{"formula": "amorphous SiO2–Ga2O3–TiO2 (77.8 mol% SiO2, 8.1 mol% Ga2O3, 14.1 mol% TiO2)", "xc": "ML-DFT (r2SCAN)", "remark": "a learned potential made the glass", "static dielectric constant ε_0": 5.2}
{"formula": "Dy2Ge3O7S2", "sg": "Amm2", "xc": "ML-hybrid DFT (HSE06)", "remark": "4f levels left out", "estimated E_g [eV]": 3.7}
{"formula": "amorphous La95Al5 (at.%)", "xc": "ML-r2SCAN+rVV10", "remark": "a learned potential made the glass", "mass density (ρ) [g/cm3]": 5.9}
{"formula": "C2/c Ta2O5(100) on F-43m CdSe(111)A", "xc": "ML-r2SCAN+rVV10 with HSE06 band edges", "valence band offset (film relative to the substrate) [eV]": -3.0}